Machine-learning estimates, not calculations

We ran ML-estimated r2SCAN+rVV10 on an Ir₂P (111)/NaInSe₂ (10-11) junction (remark: this method failed a lab check: work of separation) and found that its work of separation per unit area is 1.32 J/m².
We ran ML-estimated r2SCAN+rVV10 on a ZrSi₂ (001)/Mn₂Au (001) junction and found that its work of separation per unit area is 2.8 J/m².
We ran ML-estimated r2SCAN+rVV10 on Fm-3m Ir(110) on P-3m1 Co2AlSi2(0001) and found that its work of separation per unit area is 4.96 J/m².
We ran ML-estimated r2SCAN+rVV10 on Fm-3m Pb(100) on I4/mcm Ta5Ge3(110) and found that its work of separation per unit area is 2.07 J/m².
When an Ag₃Sn (021)/Ag (111) junction is calculated with ML-estimated r2SCAN+rVV10, the work of separation per unit area is 1.96 J/m².
We ran ML-estimated r2SCAN+rVV10 on a RbLaO₂ (0001)/Mg₂Si (111) junction and found that its work of separation per unit area is 0.19 J/m².
We ran ML-estimated r2SCAN+rVV10 on an YP (100)/RuGa₂ (001) junction (remark: this method failed a lab check: work of separation) and found that its work of separation per unit area is 1.77 J/m².
We ran ML-estimated r2SCAN+rVV10 on a Sr (0001)/KLaTe₂ (0001) junction (remark: this method failed a lab check: work of separation) and found that its work of separation per unit area is 0.44 J/m².
When a Nb (100)/Ag (111) junction is calculated with ML-estimated r2SCAN+rVV10, the work of separation per unit area is 2.65 J/m².
We ran ML-estimated r2SCAN+rVV10 on P63/mmc Tm(10-11) on Pm-3n Nb3Te(111) and found that its work of separation per unit area is 2.99 J/m².
When a CuSbS₂ (001)/BaMg₂Bi₂ (10-11) junction is calculated with ML-estimated r2SCAN+rVV10, the work of separation per unit area is 0.55 J/m².
When a Mg (0001)/hexagonal CdS (0001)B junction is calculated with ML-estimated r2SCAN+rVV10 (remark: this method failed a lab check: work of separation), the work of separation per unit area is 1.06 J/m².
When P-6m2 MoC(11-20) on I4/mmm TiGa3(101) is calculated with ML-estimated r2SCAN+rVV10, the work of separation per unit area is 3.68 J/m².
We ran ML-estimated r2SCAN+rVV10 on a V₃B₄ (110)/CaSe (100) junction (remark: this method failed a lab check: work of separation) and found that its work of separation per unit area is 1 J/m².
We ran ML-estimated r2SCAN+rVV10 on a NiS (02-21)/Au (110) junction and found that its work of separation per unit area is 1.43 J/m².
We ran ML-estimated r2SCAN+rVV10 on a ZrGe (001)/TaB (111) junction and found that its work of separation per unit area is 3.12 J/m².
We ran ML-estimated r2SCAN+rVV10 on a film of Al (111) on SiC (110) (zinc blende type) (remark: this method failed its lab check) and found that its interface separation energy is 2.59 J/m².
When a Hf₅Te₄ (110)/TiC (100) junction is calculated with ML-estimated r2SCAN+rVV10, the work of separation per unit area is 1.36 J/m².
When Al3Sc(111) on Ta3N5(110) (pseudobrookite structure) is calculated with ML-estimated r2SCAN+rVV10 (remark: this method failed its lab check), the interface separation energy is 1.74 J/m².
When a ZrTe (10-11)/MoO₃ (100) junction is calculated with ML-estimated r2SCAN+rVV10 (remark: this method failed a lab check: work of separation), the work of separation per unit area is 2.67 J/m².
We ran ML-estimated r2SCAN+rVV10 on Pm-3m MgAg(110) on Pm-3n Nb3Sn(110) and found that its work of separation per unit area is 2.75 J/m².
When a Ta₄AlC₃ (0001)/KBrO₃ (11-20) junction is calculated with ML-estimated r2SCAN+rVV10 (remark: this method failed a lab check: work of separation), the work of separation per unit area is 6.57 J/m².
We ran ML-estimated r2SCAN+rVV10 on a NiGe (001)/Na₂HgO₂ (001) junction (remark: this method failed a lab check: work of separation) and found that its work of separation per unit area is 0.62 J/m².
When an YMg (111)/rhombohedral Al₂O₃ (0001) junction is calculated with ML-estimated r2SCAN+rVV10 (remark: this method failed a lab check: work of separation), the work of separation per unit area is 2.29 J/m².